All results below come from a machine-learned surrogate that estimates what the named method would give; none is a calculation or measurement. Some random noise has been added.

When the Ti interstitial at the interface of Si(100) with an overlayer of Ta₂Co (remark: an idealized interface) is treated with estimated r2SCAN, the segregation energy (negative when the best interface site is more stable than a site inside the semiconductor) is -1.76 eV.
Within estimated r2SCAN, the segregation energy (best interface site versus semiconductor bulk, negative values favour pile-up) for Mo at an interstitial site at the junction of Cu (fcc) and Si(111) (remark: an idealized interface) comes to -1.1 eV.
Estimated r2SCAN dopant segregation energy (best interface site relative to the semiconductor interior, negative if the interface is preferred) for one Cr atom in an interstitial position at the interface that Si(111) forms with Ti₂Ga₃ (relaxed from COD 1522704) (remark: an idealized interface): -2.3 eV.
For a system consisting of an interstitial W atom at the boundary between SiGe(100) and a film of a-La₀.₆Sc₀.₄O₁.₅ (remark: an idealized interface; a learned potential made the glass), the estimated r2SCAN segregation energy (best interface site versus semiconductor bulk, negative values favour pile-up) is 0.3 eV.
System: Zr₅Ge₃ on Si(110) with N at an interstitial site at the interface (remark: an idealized interface); functional: estimated r2SCAN; bulk-to-interface transfer energy (dopant energy at the best interface site minus that in the semiconductor): -2.3 eV.
Checked the estimated r2SCAN dopant segregation energy for an interface between TaNi₂ and Si(111) containing one Al atom in place of a host Si atom (remark: an idealized interface) and got about -2.06 eV.
According to estimated r2SCAN, the segregation energy (best interface site versus semiconductor bulk, negative values favour pile-up) for ZrC on Si(110) with interstitial Ni at the interface (remark: an idealized interface) equals about -1.98 eV.
